Estimates only: a machine-learned model predicted what each named method would give, and no value below is a calculation or measurement. Some random noise has been added.

In the case of SiGe containing Li at an interstitial site and Mn at a site normally held by Si as nearest neighbours, the binding energy (neutral pair relative to its separate neutral parts, positive if bound) from ML-estimated HSE06 is 1.8 eV.
The predicted binding energy (drop in energy from two distant neutral defects to one neutral pair) for the nearest-neighbour pair of an extra Ni atom between lattice sites and the Hf_i defect in Ga2O3, using ML-estimated HSE06, is about 0.0 eV.
The ML-estimated r2SCAN minimum segregation energy (interface minus semiconductor interior, at the most favourable site) for the TaPd3/Ge(001) heterointerface hosting the Hf_i defect (remark: an idealized interface) is about -2.55 eV.
For reference, the ML-estimated r2SCAN bulk-to-interface segregation energy for an interface between TaC and SiGe(001) containing the Pd_i defect (remark: an idealized interface) is about -1.9 eV.
The ML-estimated r2SCAN prediction for the segregation energy per atom (most stable interface position minus a position inside the semiconductor) of the In_Ge substitutional defect sitting between the Ni2Si film and the Ge(111) surface (remark: an idealized interface) is about -1.26 eV.
For Nb2Se3 on Si(110) with the H_i defect at the interface (remark: an idealized interface), the best-site segregation energy at the ML-estimated r2SCAN level of theory is -1.0 eV.
What does ML-estimated r2SCAN+rVV10 give for the relaxed work of separation (cost per unit area of detaching the film, with the impurity on the more favourable face) of the Pb(111)/X1 oxyorthosilicate-type La2SiO5(100) boundary decorated with O at 2.9 atoms per nm² (remark: this method failed a lab check: a work of adhesion's change between two substrates)? 1.2 J/m².
The value we adopt for the ML-estimated HSE06 stepwise interstitial binding energy of one Zn atom in an interstitial position attached to the PV cluster in silicon (remark: all defects neutral) is 4.8 eV.
If you need the pair binding energy for a complex of a single Na atom replacing Ge and Fe on a host lattice site at nearest-neighbour separation in germanium (remark: all defects neutral), ML-estimated HSE06 gives 1.6 eV.
This section concerns a pair of adjacent defects in Ge comprising an interstitial Al atom and a substitutional H atom, whose defect-pair binding energy (all species neutral, positive for attraction) in ML-estimated HSE06 is about 3.4 eV.
The ML-estimated HSE06 complex binding energy (sum of the two neutral formation energies minus that of the neutral pair) for an interstitial S atom taken up by a vacancy left by a missing Sc atom in bixbyite Sc2O3 is 6.71 eV.
The interfacial work of separation (both surfaces relaxed, impurity retained by the one that binds it more strongly) obtained with ML-estimated r2SCAN for Sb(0001) on La2SiO5(100) (X1 oxyorthosilicate structure) with O at 13.3 atoms per nm² between them (remark: not checked against measurements) is 0.2 J/m2.
Our ML-estimated HSE06 estimate of the binding energy (energy released when two neutral defects form a neutral pair) for the W interstitial and the W_i defect on neighbouring sites in SiGe (F-43m) is 0.78 eV.
